Estimates, from a fitted model

For each compound: ML-estimated band gap [electron volts]; ML-estimated thermal conductivity λ [W/(m K)]
YbSmFeBiO6 = 2.22, 2.18
Mg₀.₉Fe₂.₁O₄ = 1.95, 9.9
RbAsWO₆ = 3.53, 2.07
Nd₁.₀₃Hf₀.₉₇O₂.₂₈N₀.₆₆ = 3.44, 3.16
MnTe₀.₉₂S₀.₀₈ = 1.69, 1.77
Sc₀.₉₉Eu₀.₀₁PO₄ = 7.06, 10.6
AlC₈NO₈ = 4.26, 4.21
ordered Mg₀.₇₅Hg₀.₂₅O = 3.38, 5.8